Estimates for ideal, clean interfaces

formula & method & remark & separation work [J/m²] \\
\hline
Ir$_{2}$Si(100) covered by NiSi$_{2}$(110) & ML-r2SCAN+rVV10 & - & 3.87 \\
LiB$_{3}$O$_{5}$(100) covered by Nb$_{5}$Se$_{4}$(110) & ML-r2SCAN+rVV10 & this method failed a lab check: work of separation & 0.84 \\
LaYO$_{3}$(001) covered by AgGaS$_{2}$(101) & ML-r2SCAN+rVV10 & - & 1.41 \\
Bi$_{2}$TeO$_{6}$(010) covered by Cu$_{3}$NbS$_{4}$(100) & ML-r2SCAN+rVV10 & - & 0.77 \\
P42/nmc Nb4O5(100) on Pm-3m ZrRu(110) & ML-r2SCAN+rVV10 & - & 4.12 \\
Fd-3m NdPt2(110) on Pnma LaCrO3(001) & ML-r2SCAN+rVV10 & this method failed a lab check: work of separation & 2.37 \\
Ta$_{5}$Si$_{3}$(110) covered by Au(111) & ML-r2SCAN+rVV10 & - & 3.53 \\
P4/mmm FePt(101) on I4/mmm K2MgH4(001) & ML-r2SCAN+rVV10 & this method failed a lab check: work of separation & 0.45 \\